| Crystal | Space group | System | Theory | Remark | Result |
|---|---|---|---|---|---|
| 1L-MoS2 channel with an a-Sn0.9Si0.1O2 dielectric | - | - | ML-r2SCAN with hybrid band edges | a learned potential made the glass; this method failed a lab check | electron barrier height -1.3 eV |
| Zr on top of InGaP2 (001) | - | - | ML-r²SCAN | - | interfacial energy -2.3 J/m² |
| HfO2 | Pca21 | N on O's site, in the growth that favours it most | ML-r2SCAN with HSE06 band edges | further charges may be stable | formation energy ΔEf with the Fermi level at the center of the bandgap 1.2 eV |
| glassy Se64Ge24S8Te4 | - | - | ML-r2SCAN with HSE06's shift | a learned potential made the glass; this method failed a lab check | predicted optical band gap Eg from the Tauc plot 1.7 eV |
| ordered Hf0.5Ti0.5O2 | P21212, no. 18 | - | ML-r²SCAN | - | predicted band gap Eg 3.1 eV |
| Pd3Ge4 (palladium germanide) | R-3m, no. 166 | - | ML-r²SCAN | - | ħω_p 6.3 eV |
| LiScHf2S6 (lithium scandium hafnium sulfide) | P-31m, no. 162 | (0001) surface plane, from the bulk band edges | ML-r²SCAN | - | ionisation energy 5.6 eV |
| Co4Ni3 | I4/mmm | - | ML-r²SCAN | - | predicted band gap Eg 0.0 eV |
| Fr2Al2As2O7 | C2/c | - | ML-r²SCAN | - | ΔEf -2.3 eV per atom |
| Y4Fe13Sn4B4 | P42/mnm | neutral Fe vacancy, Fe-rich | ML-r²SCAN | - | formation energy E_f 0.9 eV |
| Bi1 S2 Sb1 Se1 | Pnma, no. 62 | one selenium and one bismuth atom with their lattice sites swapped, charge: 0 | ML-r²SCAN | - | energy cost of swapping two nearby atoms 2.1 eV |
| junction between InSb and GaP1−xSbx (x = 0.75), pseudomorphic on ZnTe(001) | - | - | ML-HSE06 + SOC | this method failed a lab check | valence band offset Ev(InSb) − Ev(GaP0.25Sb0.75) 0.4 eV |